ML estimates for known or invented materials (not simulated directly):

[ML-PBEsol] Mo2TiC2 (01-13) [P-3m1, #164]: work function = 4.17 eV
[ML-r²SCAN] Th6CuN4 (01-18) [R-3m, #166]: work function = 2.61 eV